Machine-learning estimates, not calculations

We ran estimated HSE06 on As_{Ti}-B_{Ti} in anatase titanium(IV) oxide (I4₁/amd) and found that its pair binding energy (neutral defects, energy cost of separating the pair) is 2.98 eV.
When Cd_{B}-Niᵢ in h-boron nitride is calculated with ML-estimated HSE06, the pair binding energy ((Cd_{B}–Niᵢ)′ formed from Cd_{B}′ + Niᵢ×, energy cost of separating the pair) is 0.97 eV.
We ran surrogate HSE06 on Beᵢ-Crᵢ in hexagonal lanthanum sesquioxide (P3̄m1) and found that its pair binding energy ((Beᵢ–Crᵢ)′′ formed from Beᵢ× + Crᵢ′′, energy cost of separating the pair) is 0.47 eV.
We ran estimated HSE06 on Zr_{Zn}-Oᵢ in wurtzite zinc monoxide and found that its pair binding energy (E_F = E_v + E_g/2, energy cost of separating the pair) is 0.36 eV.
When As_{Zr}-Hᵢ in monoclinic zirconium(IV) oxide (P2₁/c) is calculated with surrogate HSE06, the pair binding energy ((As_{Zr}–Hᵢ)× formed from As_{Zr}′ + Hᵢ•, energy cost of separating the pair) is 0.8 eV.
We ran estimated HSE06 on As_{Hf}-As_{O} in monoclinic ordered Hf₀.₅Zr₀.₅O₂ (Pc) (chemically ordered alloy) and found that its pair binding energy ((As_{Hf}–As_{O})•••• formed from As_{Hf}• + As_{O}•••, energy cost of separating the pair) is 1.18 eV.
When an aluminum substitutional neighboring a vanadium substitutional in c-elemental silicon is calculated with ML-HSE06, the pair binding energy (n-type limit, E_F = E_c, energy cost of separating the pair) is 0.17 eV.
When La on Si's site next to Se on O's site in Si2N2O (Cmc21) is calculated with ML-HSE06, the pair binding energy ((La_{Si}–Se_{O})• formed from La_{Si}× + Se_{O}•, energy cost of separating the pair) is 2.3 eV.
When In_{Al}-Nᵢ in cubic aluminium arsenide is calculated with ML-predicted HSE06, the pair binding energy ((In_{Al}–Nᵢ)× formed from In_{Al}× + Nᵢ×, energy cost of separating the pair) is 0.09 eV.
We ran ML-HSE06 on S_{N}-Sb_{Ga} in wurtzite gallium mononitride and found that its pair binding energy ((S_{N}–Sb_{Ga})••• formed from S_{N}• + Sb_{Ga}••, energy cost of separating the pair) is -1.43 eV.
We ran estimated HSE06 on B_{Si}-Niᵢ in 4H-carborundum and found that its pair binding energy ((B_{Si}–Niᵢ)′ formed from B_{Si}′ + Niᵢ×, energy cost of separating the pair) is 0.74 eV.
When Li_{Al}-Niᵢ in θ-aluminum(III) oxide is calculated with surrogate HSE06, the pair binding energy (neutral defects, energy cost of separating the pair) is 6.56 eV.